Estimates for ideal, clean interfaces

According to ML-r2SCAN+rVV10, P-62m Pt2Ge(10-10) on P-3m1 MgI2(0001) (remark: this method failed a lab check: work of separation) has an ideal work of separation (W_sep) of 0.4 J/m^2.
At the ML-r2SCAN+rVV10 level, a film of Rh(001) on TiO₂(100) (rutile type) (remark: this method failed a lab check: a work of adhesion's change between two substrates) shows a separation work of 1.26 J/m^2.